Machine-learning estimates, not calculations

- bixbyite Sc2O3, Cl_O-Re_Sc complex: surrogate HSE06 (remark: shallow levels aren't counted) transition level above valence band (+1/0) 4.53 eV
- wurtzite GaN [P63mc], O at a N site paired with interstitial Ga: surrogate HSE06 (remark: shallow levels aren't counted) position of the +4/+2 level above the VBM 1.2 eV
- α-quartz SiO2 [P3221], complex of F on the O sublattice and one Li atom in an interstitial position at nearest-neighbour separation: estimated HSE06 (remark: shallow levels aren't counted) ε(+2/0) referenced to the valence band edge 3.75 eV
- crystalline InGaZnO4, with Ga and Zn ordered in rows, complex of N at a site normally held by O and one Ta atom in place of a host In atom at nearest-neighbour separation: surrogate HSE06 (remark: shallow levels aren't counted) thermodynamic +2/+1 level above the valence band 0.86 eV
- m-ZrO2, vacancy on the Zr site next to an extra, interstitial Cr atom: ML-estimated HSE06 (remark: shallow levels aren't counted) transition level above valence band (+1/0) 1.41 eV
- monoclinic gallium(III) oxide, defect pair of Sc replacing Ga and the vanadium interstitial: ML-estimated HSE (remark: shallow levels aren't counted) triple donor level (+3/+2) above E<sub>v</sub> 1.87 eV
- ceria (CeO2) [Fm-3m], Si on Ce's site next to Zr on Ce's site: ML-predicted HSE06 (remark: shallow levels aren't counted) +2/+1 thermodynamic level (from VBM) 0.74 eV
- tetragonal SrTiO3, Ni on Ti's site next to Y on Sr's site: ML-HSE06 (remark: shallow levels aren't counted) transition level above valence band (+1/0) 0.93 eV
- wurtzite BeO [P63mc], N atom at an interstitial site beside a F interstitial: surrogate HSE06 (remark: shallow levels aren't counted) transition level above valence band (0/-1) 4.27 eV
- α-Al2O3 [R-3c], Ga on Al's site next to interstitial Co: surrogate HSE06 (remark: shallow levels aren't counted) ε(0/-1) above the valence band maximum 6.53 eV
- diamond-cubic Ge [Fd-3m], Zn atom occupying a Ge site beside an Al atom occupying a Ge site: ML-estimated HSE06 (remark: shallow levels aren't counted) ε(-2/-3) above the valence band maximum 0.52 eV
- silicon, interstitial Cr next to interstitial Cr: ML-estimated HSE06 (remark: shallow levels aren't counted) +2/+1 charge-state transition energy above the VBM 0.51 eV
- β-Si3N4, first-neighbour pair formed by substitutional Na on the Si site and one C atom in place of a host N atom: ML-predicted HSE06 (remark: shallow levels aren't counted) transition level above valence band (+1/0) 1.31 eV
- 2H-MoS2 [P63/mmc], B substituting for Mo with Si substituting for Mo as its nearest neighbour: surrogate HSE06 (remark: shallow levels aren't counted) transition level above valence band (0/-1) 0.21 eV
- HfZrO4 [Pc], copper replacing a hafnium atom next to strontium replacing a hafnium atom, an ordered alloy: surrogate HSE06 (remark: shallow levels aren't counted) -2/-3 charge-state transition energy above the VBM 1.7 eV
- bixbyite In2O3, O replacing an In atom paired with a Zr atom occupying an In site: ML-HSE06 (remark: shallow levels aren't counted) transition level above valence band (+3/+2) 0.46 eV